Estimated by a model fitted to DFT

crystal & method & remark & W$_{sep}$ [J/m2] \\
\hline
I$\bar{4}$2m Cu$_2$CdSiTe$_4$(103) on Cmcm potassium cuprate(III) (110) & ML-estimated r²SCAN+rVV10 & - & 0.4 \\
Fm$\bar{3}$m erbium antimonide (100) on F$\bar{4}$3m aluminum arsenide (110) & ML-estimated r²SCAN+rVV10 & this method failed a lab check: work of separation & 0.7 \\
Cu$_3$Au(111)/ζ-Fe2N-structured dimolybdenum carbide (110) & ML-estimated r²SCAN+rVV10 & this method has passed no lab check, and failed one on pairs that react & 3.3 \\
P2$_1$3 cobalt monosilicide (100) on Fm$\bar{3}$m cesium hydride (100) & ML-estimated r²SCAN+rVV10 & this method failed a lab check: work of separation & 1.4 \\
Fm-3m NiSi2(111) on Pm-3m LaSn3(111) & ML-estimated r²SCAN+rVV10 & - & 1.7 \\
Pm$\bar{3}$n trivanadium silicide (100) on P4$_2$/mnm zinc fluoride (100) & ML-estimated r²SCAN+rVV10 & this method failed a lab check: work of separation & 1.9 \\
Be(0001) on TiO2-ended SrTiO3(001) (cubic perovskite structure) & ML-estimated r²SCAN+rVV10 & this method failed a lab check: a work of adhesion's change between two substrates & 1.2 \\
I4/mmm hafnium dihydride (112) on Fm$\bar{3}$m neodymium antimonide (100) & ML-estimated r²SCAN+rVV10 & - & 1.5 \\
I4$_1$/a SrAu$_2$O$_4$(100) on F$\bar{4}$3m silicon carbide (111)B & ML-estimated r²SCAN+rVV10 & - & 4.7 \\
Fm-3m Au(100) on P21/c Pb2O3(10-2) & ML-estimated r²SCAN+rVV10 & this method failed a lab check: work of separation & 0.9 \\
Im$\bar{3}$m Ir$_3$Ge$_7$(100) on R$\bar{3}$m Ti$_8$C$_5$(01$\bar{1}$2) & ML-estimated r²SCAN+rVV10 & - & 3.1 \\
Pnma NiSi(001) on P-3m1 La2O2S(01-11) & ML-estimated r²SCAN+rVV10 & this method failed a lab check: work of separation & 1.4 \\
P6$_3$/mmc chromium antimonide (10$\bar{1}$0) on R$\bar{3}$m PtCoO$_2$(01$\bar{1}$2) & ML-estimated r²SCAN+rVV10 & - & 2.1 \\
Fd$\bar{3}$m MgCu$_2$(100) on Fd$\bar{3}$m LaNi$_2$(110) & ML-estimated r²SCAN+rVV10 & - & 2.5 \\
Cmcm scandium digermanide (001) on P6$_3$/mmc nickel antimonide (10$\bar{1}$0) & ML-estimated r²SCAN+rVV10 & - & 1.4 \\
Cmcm V$_2$B$_3$(010) on P4/mbm Mo$_3$B$_2$(100) & ML-estimated r²SCAN+rVV10 & - & 5.8 \\
Cmcm LaRh(001) on P6$_3$/mmc zirconium(0001) & ML-estimated r²SCAN+rVV10 & - & 2.9 \\
Pm$\bar{3}$m PrCd(110) on P6$_3$/mmc boron nitride (0001) & ML-estimated r²SCAN+rVV10 & this method failed a lab check: work of separation & 0.3 \\
Pm$\bar{3}$m TiIr$_3$(100) on Fm$\bar{3}$m lead selenide (111) & ML-estimated r²SCAN+rVV10 & this method failed a lab check: work of separation & 1.7 \\
Pm-3m Sr3SnO(110) on Pnnm PtGe2(110) & ML-estimated r²SCAN+rVV10 & - & 1.5 \\
P2$_1$3 PdGa(100) on I4/mmm tungsten disilicide (001) & ML-estimated r²SCAN+rVV10 & - & 2.8 \\
Pm$\bar{3}$m LuPd(111) on P6$_2$22 tantalum digermanide (10$\bar{1}$1) & ML-estimated r²SCAN+rVV10 & - & 3 \\
R$\bar{3}$m CaGa$_2$As$_2$(10$\bar{1}$4) on P2$_1$ HZO(001) [ferroelectric hafnia (100)] & ML-estimated r²SCAN+rVV10 & - & 0.9 \\
I4$_1$/a barium tungstate (001) on R$\bar{3}$ La$_4$Ti$_3$O$_{12}$(10$\bar{1}$4) & ML-estimated r²SCAN+rVV10 & - & 1 \\
P4/mmm FeNi(101) on Pnma palladium monosilicide (101) & ML-estimated r²SCAN+rVV10 & - & 3.3 \\